Estimates for ideal, clean interfaces

Formula; Method; Interface separation energy [J/m²]
tetragonal HfH2(112) on 3C-Ag(110); surrogate r2SCAN+rVV10; 1.98